Values estimated by a neural network for possibly hypothetical materials (not first-principles results)

At the ML-r²SCAN level, amorphous In0.41Sn0.34Ge0.19Al0.06Ox (remark: a learned potential made the glass) shows a static relative permittivity of 13.9. According to ML-r²SCAN, amorphous Si81Y19 oxynitride with 19% N (remark: a learned potential made the glass) has a static relative permittivity of 7.22.